Approximate values from a learned model for real and hypothetical materials

ML-r2SCAN+rVV10 with HSE06 band edges run on AgBr(100) [Fm-3m]/Zn3P2(001) [P42/nmc] junction finished: valence-band edge of AgBr above that of Zn3P2 = -1.27 eV